Surrogate-model predictions

surrogate HSE run on β-gallium oxide, defect pair of Fe in an interstitial position and Li in an interstitial position (Fe_i–Li_i) finished: complex binding energy (energy cost of separating the pair) for EF = Ev + Eg/2 = -0.32 eV
estimated HSE run on monoclinic hafnium oxide [P21/c], migration of the Y_Hf–V_Hf pair, q=-5 finished: migration barrier = 2.79 eV
surrogate HSE run on MgO [Fm-3m], C on O's site next to Sc on Mg's site finished: complex binding energy (energy cost of separating the pair) for C_O^2+ + Sc_Mg^+ → (C_O-Sc_Mg)^3+ = -0.75 eV
ML-estimated HSE run on wurtzite gallium nitride [P63mc], defect pair of a Ga-site vacancy and a Ga-site vacancy (V_Ga–V_Ga) (remark: shallow levels aren't counted) finished: transition level ε(3-/4-) measured from the VBM = 2.67 eV
ML-estimated HSE run on monoclinic zirconia, defect pair of Si replacing O and H in an interstitial position (Si_O–H_i) finished: complex binding energy (energy cost of separating the pair) for Si_O^4+ + H_i^+ → (Si_O-H_i)^5+ = 0.1 eV
surrogate HSE run on 4H-silicon carbide [P63mc], defect pair of B replacing Si and La replacing Si (B_Si–La_Si) (remark: shallow levels aren't counted) finished: transition level ε(+/0) measured from the VBM = 0.24 eV
estimated HSE run on α-quartz silica [P3221], defect pair of As replacing Si and K in an interstitial position (As_Si–K_i) finished: complex binding energy (energy cost of separating the pair) for As_Si^+ + K_i^+ → (As_Si-K_i)^2+ = -1.13 eV
ML-predicted HSE run on α-alumina, defect pair of Li replacing Al and Li replacing Al (Li_Al–Li_Al) finished: complex binding energy (energy cost of separating the pair) for Li_Al^2- + Li_Al^2- → (Li_Al-Li_Al)^4- = -1.89 eV